Compound & Space group & Method & Conduction-band effective mass [m0] \\
\hline
orthorhombic SrLa₃Co₂O₈ & #54 & ML-r²SCAN+U & 2.20 \\
LiGa3Sn2W2O15 & C2221 & ML-DFT-r2SCAN & 1.29 \\
monoclinic GaIrSe₃ & #12 & ML-r²SCAN+rVV10 & 0.49 \\
TcSn3H6W4C4S15 & C2/m & ML-r²SCAN+rVV10 & 2.30 \\
monoclinic SrZnUO₅ & #15 & ML-DFT-r2SCAN & 25.1 \\
orthorhombic ZnCoGeO₄ & #63 & ML-r²SCAN+U & 0.32 \\
Er4OsBr4 & C2/c & ML-DFT-r2SCAN & 3.2 \\
trigonal zinc metaborate & #156 & ML-r²SCAN+U & 0.53 \\
cubic C₃₂H₂₄N₆O₂ & #216 & ML-r²SCAN+U & 6.4 \\
orthorhombic LiZr₂N₃ & #71 & ML-DFT-r2SCAN & 0.34 \\
monoclinic CsGeBrF₂ & #11 & ML-r²SCAN+rVV10 & 0.91 \\
monoclinic CsBC₂F₈ & #11 & ML-DFT-r2SCAN & 1.04 \\
tetragonal B₁₁H₁₀Br₄O & #119 & ML-r²SCAN+rVV10 & 2.40 \\
orthorhombic Ra₂MgAs₂ & #72 & ML-r²SCAN+rVV10 & 0.37 \\
Hg3Ta2(SeO4)F10 & Fdd2 & ML-r²SCAN+rVV10 & 1.34 \\
orthorhombic Ga₂YLuO₆ & #44 & ML-DFT-r2SCAN & 0.39 \\